Machine-learning estimates for known or invented materials (not calculations).

crystal & method & remark & effective work function of the metal on the dielectric [eV] \\
\hline
HfSiO4 with a crystalline Nb3Mo metal gate, with 2 O/nm² at the interface & ML-r2SCAN & a learned potential made the glass; this method failed a lab check & 4.15 \\
ZrO2 with a CdHf metal gate & ML-r2SCAN & a learned potential made the glass; this method failed a lab check & 3.68 \\
Re3Au on amorphous SiO2 & ML-r2SCAN & a learned potential made the glass; this method failed a lab check & 4.42 \\
Al2O3 with a CuMo metal gate, with 4.5 O/nm² at the interface & ML-r2SCAN & a learned potential made the glass; this method failed a lab check & 4.83 \\
HfSiO4 with a largely disordered NbTl metal gate, with 2 O/nm² at the interface & ML-r2SCAN & a learned potential made the glass; this method failed a lab check & 4.45 \\
crystalline IrN on amorphous Al2O3 & ML-r2SCAN & a learned potential made the glass; this method failed a lab check & 4.91 \\
largely disordered LuCa on amorphous HfO2 & ML-r2SCAN & a learned potential made the glass; this method failed a lab check & 3.31 \\
HfSiO4 with a largely disordered Hf3Rh metal gate, with 7 O/nm² at the interface & ML-r2SCAN & a learned potential made the glass; this method failed a lab check & 3.80 \\